# Estimates from a network trained on simulations for real and hypothetical materials (not simulated directly)

We ran ML-r²SCAN+rVV10 shifted to the HSE06 gap on Mg2In2Se5 [Pm] and found that its zero-frequency electronic birefringence Δn(0) is 0.10.
When In(101) in contact with B-ended TiB2(0001) is calculated with ML-r²SCAN+rVV10, the interface distance d_int is 2.2 angstrom.
When NbPdSn [I4/mmm] is calculated with ML-r2SCAN, the ε_2^inter(2 eV) is 19.
When La3Pd2B2N3 [I4/mmm] is calculated with ML-r2SCAN, the imaginary dielectric function ε_2(633 nm) is 4.